These calculated values have been blurred a little, so none is exact.

According to approximate hybrid DFT (HSE06), the binding energy (positive if they attract) (between neutral defects) for La on Al's site next to Zr on Al's site in α-Al2O3 (R-3c) equals 0.47 eV.
In the approximate r2SCAN (Ansatz, unrelaxed) description of B replacing Ge in atomic layer 1 at an amorphous Ti0.50(Si,Ge)0.50 contact to Si0.5Ge0.5 (wide sample 9, site 5, coordinated by 4 Ti and 2 Ge), the segregation energy from the bulk is about -0.10 eV.
The approximate DFT (r2SCAN) data give the binding energy (positive if they attract) (As_Si(+1) + F_i(+1) → As_Si–F_i(+2)) for an As dopant on a Si site neighboring a F interstitial in zinc-blende Si0.5Ge0.5 (ordered alloy) (remark: As_Si–F_i(+2) can rearrange into a lower defect; F_i(+1) can rearrange into a lower defect; F_i can rearrange into a lower defect) as -0.84 eV.
When an atom of carbon inserted among 3 Ti and 3 Si neighbours in a void of the amorphous Ti0.50Si0.50 contact film on Si (sample no. 17, site no. 3) is treated with approximate HSE06+SOC, the segregation energy from the bulk is -0.8 eV.
Using approximate r2SCAN+rVV10 with HSE06 band edges, we find that the hole barrier from the lower sheet into the upper for a vertical SnSe2/HfSeS heterostructure of monolayers (remark: this method failed a lab check: barrier for holes) is about 0.26 eV.
Here the transition level above valence band (+2/+1) for Be on B's site next to a vacancy of N in BN (F-43m) is given by approximate hybrid DFT (HSE06) as 1.0 eV.
If approximate DFT (r2SCAN) is used for a N dopant on an O site neighboring a Ta dopant on a Hf site in baddeleyite-type hafnium dioxide, the resulting lowest energy found relative to the nearest pair (charge 0, 4.45 Å apart) is about 0.15 eV.
Property: transition level above valence band (0/-1); system: a N dopant on an O site in β-gallia (C2/m); approximate PBE0 value: 3.43 eV.
Modelling a Ca dopant on a Ga site neighboring a N-site vacancy in wurtzite gallium(III) nitride with approximate DFT (r2SCAN), one finds that the lowest energy found relative to the nearest pair (charge +2, 3.23 Å apart) is about 0.63 eV.
